Properties predicted by machine learning for materials that may not exist.

We ran ML-DFT-r2SCAN on BaAl2F8 (space group C2/m) and found that its static dielectric constant is 7.6.

When Pt on Si's site in HfSiO4 (space group I41/amd) is calculated with ML-r²SCAN with HSE06 band edges (remark: further charges may be stable), the transition level above valence band (0/-1) is 4.14 eV.

When a (110)-oriented surface of Lu6V26C27 (space group Pm-3m) is calculated with ML-DFT-r2SCAN, the surface energy is 2.22 J/m².

When F-43m VFeSb(110) on P3121 Te(10-10), fit 2 is calculated with ML-r²SCAN+rVV10 with HSE06 band edges, the valence offset (film less substrate) is -0.54 eV.